Compound & Symmetry & System & Theory & Remark & Result \\
\hline
PdAl$_6$Ge$_2$ & P$\bar{6}$2m, #189 & - & ML-r²SCAN & - & shear modulus 31.3 GPa \\
KRb3Ag4Br8O24 & P1 & - & ML-HSE & - & estimated E$_{gap}$ 2.72 eV \\
Al2SSe2 & I41md & (110) surface & ML-r²SCAN & - & ionization potential 6.07 eV \\
TiRu on ZnO(000-1) & - & - & ML-r²SCAN & - & interfacial energy -0.99 J/m² \\
Cu$_5$Zn$_6$(001) surface & Immm, #71 & - & ML-RPBE & - & E$_{ad}$ of N using RPBE 1.18 eV \\
amorphous Sb$_{36}$As$_{22}$Al$_8$Se$_{34}$ & - & - & an ML model of a learned potential & - & density ρ 5.18 g/cc \\
Ti3Mo & Cmcm & - & ML-r²SCAN & - & incompressibility 135 GPa \\
TiN(001) on Si3N4(10−10) (α-silicon nitride structure) & - & - & ML-r2SCAN+rVV10 with HSE06 band edges & - & φ$_{Bn}$ 3.55 eV \\
tetragonal Nb$_3$Si(100)/hexagonal AlN(10$\bar{1}$0) contact & - & - & ML-r2SCAN+rVV10 with HSE06 band edges & this method failed a lab check & φ$_{Bn}$ 2.43 eV \\
BaUO4 & I41/a & interstitial O & ML-HSE & further charges may be stable & (0/-1) defect level above the top of the valence band 2.22 eV \\
CsCl-type YbIn(100)/orthorhombic YFeO$_3$(110) contact & - & - & ML-r2SCAN+rVV10 with HSE06 band edges & this method failed a lab check & φ$_{Bn}$ 0.83 eV \\
In$_{0.5}$Ga$_{0.5}$As$_{0.9375}$Sb$_{0.0625}$/MgSeTe (87.5% Te) interface, pseudomorphic on CdTe(001) & - & - & ML-HSE06 + SOC & this method failed a lab check & ΔE$_c$ (second layer relative to the first layer) 1.72 eV \\